Estimates, from a fitted model

Columns: ML-estimated thermal expansion coefficient α [×10⁻⁶ K⁻¹]; ML-estimated Debye θ [kelvin]; ML-estimated modulus of rigidity [GPa]; ML-estimated thermal conductivity [W/(m K)]
Hf$_{2}$Tm$_{2}$O$_{7}$: 8 455 100 1.81
Al$_{6}$P: 14 465 40 34.2
Fe$_{3}$Al$_{2}$Ge$_{3}$O$_{12}$: 5.5 606 80 4.10
Sr$_{0.15}$Pr$_{2.85}$AlO$_{6}$: 10 410 59 2.19
C$_{5}$Sc$_{6}$: 9 608 73 10.5
CaNa$_{2}$O$_{2}$: 21 554 47 9.0
Rh$_{0.9}$Ru$_{0.1}$: 8 462 150 95
Gd$_{3}$Nb$_{0.8}$Ta$_{0.2}$O$_{7}$ (Cmcm): 9 421 76 1.00
BaZnC$_{2}$O$_{6}$: 17 363 30 1.95
Sr$_{0.5}$Yb$_{0.5}$P$_{6}$: 11 321 25 2.33
La3Nb6SbO21: 8 406 53 1.39
V$_{2}$N (R-3m): 7.7 667 140 33.2
SO: 31 205 6.5 4.33
Sn5As4O20: 5.7 402 47 12.8
Eu$_{2}$IB$_{5}$O$_{9}$: 12 390 39 3.27
Mg$_{4}$GaB$_{3}$O$_{10}$: 8 701 74 4.49
CaSrC2O5.4S0.6: 18 380 27 1.66
Bi$_{2}$Te$_{2.55}$Se$_{0.45}$: 15 162 19 1.07
Ti$_{2}$SiO$_{6}$: 6.2 698 90 5.2
InCsSiS$_{4}$: 17 192 11 0.97
Ge$_{3}$Bi$_{3.68}$Y$_{0.32}$O$_{12}$: 6.3 326 41 2.14
TaAuO$_{4}$: 6.7 304 52 6.1
Ni$_{2}$MgGe$_{2}$O$_{7}$: 9 600 80 5.7
K$_{1.5}$Cs$_{0.5}$O: 29 208 10 1.39
Na$_{0.99}$Li$_{0.01}$CrSi$_{2}$O$_{6}$: 9 696 77 5.4
Re0.27Ru0.73: 6.3 503 200 68
K$_{0.99}$Fe$_{0.83}$Ni$_{0.17}$O$_{2}$: 14 368 27 3.60
Nb$_{5}$CB$_{2}$: 6.8 576 160 40.6
H$_{3}$C$_{5}$S$_{2}$N$_{1.9}$O$_{0.1}$: 26 245 5.8 3.27
Ni$_{0.9}$Mn$_{0.1}$: 13 447 90 79
Hg3As2: 19 130 15 2.28
FeAlS$_{3}$: 12 323 28 3.15